Output of a DFT surrogate for materials that may not exist (not simulated directly)

Br4Rb2SSeW (P1) by ML-r²SCAN+U => hole effective mass mh* 2.46 m₀
Ti3C2Cl2 contact to BiOCl monolayer by ML-r²SCAN+rVV10 => Wad (unrelaxed) 0.21 J m-2
CuNiSn (F-43m) by ML-DFT (r2SCAN) => predicted band gap 0.00 eV
PbF2(111) (fluorite type) with a Sn(100) overlayer by ML-r²SCAN+rVV10 with HSE06 band edges => n-type barrier height 2.12 eV